Surrogate-model predictions

Crystal, Functional, Remark, Result
Os(0001) (P6₃/mmc)/BaNbO₃(110) (Pm3̄m), ML-estimated r2SCAN+rVV10, -, ideal work of separation (W_sep) 1.89 J m-2
CaF₂(111) (Fm3̄m)/PbTi₃O₇(001) (P2₁/m), ML-estimated r2SCAN+rVV10, -, ideal work of separation (W_sep) 1.13 J m-2
InP(100) (F4̄3m)/LiRhO₂(101̄4) (R3̄m), ML-estimated r2SCAN+rVV10, -, ideal work of separation (W_sep) 1.5 J m-2
I4/m CsAgO(110) on P-3m1 Hf2N2S(0001), ML-estimated r2SCAN+rVV10, -, ideal work of separation (W_sep) 0.44 J m-2
ThP(100) (Fm3̄m)/MgSb₂O₆(001) (P4₂/mnm), ML-estimated r2SCAN+rVV10, this method failed a lab check: work of separation, ideal work of separation (W_sep) 3.45 J m-2
TbMg(100) (Pm3̄m)/PtCoO₂(0001) (R3̄m), ML-estimated r2SCAN+rVV10, -, ideal work of separation (W_sep) 5.91 J m-2
Cmcm TaB(001) on Fm-3m LiI(100), ML-estimated r2SCAN+rVV10, this method failed a lab check: work of separation, ideal work of separation (W_sep) 1.06 J m-2
P-4m2 InGaP2(001) [zincblende (100)] on P-43m Cu3TaSe4(100), ML-estimated r2SCAN+rVV10, -, ideal work of separation (W_sep) 0.87 J m-2
VRh₃(100) (Pm3̄m)/HfSe₃(101) (P2₁/m), ML-estimated r2SCAN+rVV10, this method failed a lab check: work of separation, ideal work of separation (W_sep) 3.05 J m-2
film of In(101) on Si-terminated FeSi-structured CoSi(111), ML-estimated r2SCAN+rVV10, "this method has passed no lab check, and failed one on pairs that react", separation work 2.21 J m-2
LaGa₂(101̄1) (P6/mmm)/ScAlN₂(110) (Pmc2₁) [wurtzite (10-10)], ML-estimated r2SCAN+rVV10, this method failed a lab check: work of separation, ideal work of separation (W_sep) 1.51 J m-2
P-3m1 HfTe2(0001) on Im-3m Li(110), ML-estimated r2SCAN+rVV10, -, ideal work of separation (W_sep) 1.17 J m-2
Fd-3m La2Hf2O7(110) on Fm-3m CsH(110), ML-estimated r2SCAN+rVV10, -, ideal work of separation (W_sep) 0.53 J m-2
Ag(110) (Fm3̄m)/WN(101̄0) (P6̄m2), ML-estimated r2SCAN+rVV10, -, ideal work of separation (W_sep) 1.37 J m-2
V₂C(110) (Pbcn)/LaInO₃(001) (Pnma), ML-estimated r2SCAN+rVV10, this method failed a lab check: work of separation, ideal work of separation (W_sep) 3.41 J m-2
Pm-3m NbRh3(110) on Fd-3m LaRh2(111), ML-estimated r2SCAN+rVV10, -, ideal work of separation (W_sep) 3.3 J m-2